Surrogate-model predictions

| Compound | Space group | Case | Functional | Remark | Result |
|---|---|---|---|---|---|
| germanium dioxide | P3_121 | interstitial molybdenum (Mo_i) diffusion, α-quartz, +3 charge state | ML-predicted r2SCAN | - | migration barrier 1.04 eV |
| rhombohedral perovskite lanthanum aluminate | - | defect pair of lithium in an interstitial position and a vacancy on the oxygen sublattice | ML-predicted HSE06 | shallow levels aren't counted | (+/3+) CTL above the VBM 3.28 eV |
| tetragonal strontium titanate | I4/mcm | defect pair of phosphorus at the titanium position and phosphorus at the titanium position | ML-predicted HSE06 | - | pair binding energy (isolated defects minus complex) for P_Ti^{+} + P_Ti^{+} -> (P_Ti–P_Ti)^{2+} 0.18 eV |
| monoclinic zirconia | - | defect pair of tungsten at the zirconium position and gallium at the zirconium position | surrogate HSE06 | shallow levels aren't counted | (2+/3+) CTL above the VBM 0.17 eV |